Estimates, from a fitted model

Columns: ML-estimated volume modulus [GPa]; ML-estimated formation enthalpy [eV/atom]; ML-estimated volume per atom [Å³]
ScVSbBrO₅: 53 -2.4 15.86
Mg3Al2Si3S12: 64 -1.3 19.35
CsAg₂CoO₂: 39 -0.79 19.68
BaSc2Si2O8: 110 -3.6 12.73
Rb₂Gd₄TeS₆: 46 -2.1 28.1
La5O2P9: 77 -1.7 21.8
K₂CoSe₂: 23 -1.0 28.9
Sb2TeI: 32 -0.16 35.1
BaTl₂O₄: 110 -1.5 15.74
ScCo₅: 150 -0.20 12.88
Sb₂TeI₁₄: 10 -0.18 43.1
GaAs₀.₆₄P₀.₃₆: 80 -0.46 21.8
Cu₂ClNO₃: 32 -0.46 14.32
Hg(NH3)2Br2 [Imma]: 21 -0.45 13.79
TlP: 55 0.00 26.1
BaFe(SiO₃)₂: 80 -2.9 13.35
BaZn(CO₃)₂ [R-3]: 73 -2.1 12.22
Cr₂Li₃O₆: 76 -2.2 9.91
Re₂N₀.₉O₀.₁: 390 -0.09 11.71
ScO: 170 -3.2 11.30
Li₂MgS₂O₁₂H₈: 35 -1.6 9.49
H₈I₂MgO₄ [P2₁/c]: 18 -1.1 14.14
B₂CuSe₄: 67 -0.27 17.91
TaMn₂O₅: 160 -2.5 11.36
Li₃Sb₂Br₉: 16 -1.1 29.3
YbAl₂Pd₂: 110 -0.9 17.99
V₀.₈₅Cr₀.₁₅Ge₀.₉₁: 150 -0.33 14.08
Si0.5Pb0.5: 54 0.25 28.3
Pr₂Pt₁₀Sn₃: 160 -0.75 18.35
CaTb2Ge4O12: 120 -2.7 13.36
Mg₃Ga₂Si₃O₁₂: 160 -3.0 9.68
Zr₀.₉₉Ba₀.₀₁O₂: 170 -3.8 11.57